Estimates, from a fitted model

Update: AlFe2Co ML-estimated longitudinal sound velocity is 6.5 mm/μs.